Predictions of a model fitted to DFT for real and hypothetical materials (not calculations).

Formula; Symmetry; Method; Remark; Result
monoclinic Ca₂LiIO₆; P2₁/c, monoclinic; ML-r2SCAN; -; mean electron effective mass 0.85 m_e
amorphous Sb18Ge62Te20; -; ML-r2SCAN+rVV10; a learned potential made the glass; Young's modulus 47.1 GPa
film of TaN(101̄0) (P6̄m2) on trigonal Ge₂As₂Te₅(0001); -; ML-r2SCAN+rVV10; this method failed a lab check; work of separation 0.39 J/m²
trigonal Ti₂ULi₆N₆; P3̄1m, trigonal; ML-r2SCAN; -; plasma energy in r2SCAN 1.86 eV